Neural-network predictions for known or invented materials (not simulated directly)

When Y4Ni2Pt3 in C2/m, no. 12 is calculated with ML-r2SCAN, the energy of formation is -0.90 eV/atom.